{"compound": "Al0.125Ga0.875Sb/InP0.875Sb0.125, pseudomorphic on GaSb(001)", "method": "ML-HSE06 + SOC", "estimated band gap of Al0.125Ga0.875Sb [eV]": 0.72}
{"compound": "In0.8125Ga0.1875As/In0.375Al0.5625Ga0.0625As on GaSb(001)", "method": "ML-HSE06 + SOC", "estimated band gap of In0.8125Ga0.1875As [eV]": 0.250}
{"compound": "In0.625Al0.375As0.5625P0.4375/In0.1875Al0.8125P, pseudomorphic on InP(110)", "method": "ML-HSE06 + SOC", "estimated band gap of In0.625Al0.375As0.5625P0.4375 [eV]": 1.48}
{"compound": "Hg0.5Cd0.5S/Zn0.75Mg0.25S0.4375Te0.5625 on GaAs(110)", "method": "ML-HSE06 + SOC", "estimated band gap of Hg0.5Cd0.5S [eV]": 1.15}
{"compound": "InAs0.75Sb0.25/indium antimonide, pseudomorphic on ZnTe(001)", "method": "ML-HSE06 + SOC", "estimated band gap of InAs0.75Sb0.25 [eV]": 0.103}
{"compound": "Hg0.6875Mg0.3125S/In0.4375Al0.5625As0.4375P0.5625 on InP(110)", "method": "ML-HSE06 + SOC", "estimated band gap of Hg0.6875Mg0.3125S [eV]": 1.32}
{"compound": "In0.0625Al0.8125Ga0.125As/In0.1875Al0.75Ga0.0625As0.8125Sb0.1875, pseudomorphic on InP(001)", "method": "ML-HSE06 + SOC", "estimated band gap of In0.0625Al0.8125Ga0.125As [eV]": 1.63}
{"compound": "In0.125Ga0.875As/Zn0.6875Mg0.3125Se, pseudomorphic on Ge(110)", "method": "ML-HSE06 + SOC", "estimated band gap of In0.125Ga0.875As [eV]": 1.10}
{"compound": "In0.9375Ga0.0625As0.9375Sb0.0625/GaAs0.3125Sb0.6875, pseudomorphic on GaSb(001)", "method": "ML-HSE06 + SOC", "estimated band gap of In0.9375Ga0.0625As0.9375Sb0.0625 [eV]": 0.176}
{"compound": "In0.3125Ga0.6875As/InAs0.875P0.125, pseudomorphic on InP(001)", "method": "ML-HSE06 + SOC", "estimated band gap of In0.3125Ga0.6875As [eV]": 0.59}
{"compound": "aluminum arsenide/AlAs0.75Sb0.25, pseudomorphic on GaAs(001)", "method": "ML-HSE06 + SOC", "estimated band gap of AlAs [eV]": 1.97}
{"compound": "In0.25Ga0.75N/In0.125Al0.875N, pseudomorphic on ZnO(0001)", "method": "ML-HSE06 + SOC", "estimated band gap of In0.25Ga0.75N [eV]": 2.29}